Approximate values from a learned model for known or invented materials.

Within ML-r2SCAN, NaZn4P3(010) surface [Cmcm] is found to have an ionization potential (IP) of 3.9 eV.
The (010) surface of BaMgF4 [Cmcm] was studied in ML-r2SCAN+rVV10, where its ionization potential (IP) equals 8.6 eV.
Cu4HfTe4(110) surface [P-43m] was studied in ML-r2SCAN, where its ionization potential (IP) equals 4.8 eV.
Th3(BO3)4(310) surface [I-43d] was studied in ML-r2SCAN+D4, where its ionization potential (IP) equals 6.1 eV.
K2TiN2(0001) surface [P-3m1] was studied in ML-r2SCAN, where its ionization potential (IP) equals 1.6 eV.
Within ML-r2SCAN+rVV10, AlBi3O6(011) surface [P21/c] is found to have an ionization potential (IP) of 5.0 eV.
Within ML-r2SCAN, CsKGe2P3Au3(012) surface [Pm] is found to have an ionization potential (IP) of 3.9 eV.
Within ML-r2SCAN, BeAl2ZrN4(010) surface [Pmn21] is found to have an ionization potential (IP) of 5.5 eV.